Estimates, from a fitted model

# ML-estimated bandgap [eV]; ML-estimated highest zone-centre phonon frequency [cm-1]; ML-estimated formation enthalpy [eV/atom]; ML-estimated Debye temperature Θ_D [K]
ZnGe0.4Sn0.6As2 | 0.82, 265, -0.23, 295
KCr0.44Mn1.56O4 (space group Fd-3m) | 1.22, 734, -2.10, 400
InK0.1Tl1.65As5.75Se11 | 1.41, 284, -0.24, 163
AgNb0.3O8P2Ta0.7 | 3.10, 1279, -2.36, 350
BaCdGeO4 | 3.87, 794, -2.25, 306
KFe3B3As2S13 | 1.62, 771, -0.56, 260
CsNi0.94Mn0.06I3 | 1.47, 215, -0.91, 112
Al1.65Cu0.61S2.39 | 2.94, 469, -1.13, 412
Mo0.9W0.1Te2 | 0.85, 291, -0.29, 198
KIrO2 | 1.96, 562, -1.18, 363
Sc2NCl3 | 3.03, 516, -2.35, 313
K3PW3O13 | 3.37, 1166, -2.39, 300
Sr0.95S0.95Ga0.05P0.05 | 3.36, 272, -2.28, 311
Ge3Fe0.02Ru1.98 | 0.34, 329, -0.32, 427
LaLi3Sb2 | 0.57, 331, -0.95, 302
AuIn5Se8 | 1.10, 240, -0.55, 180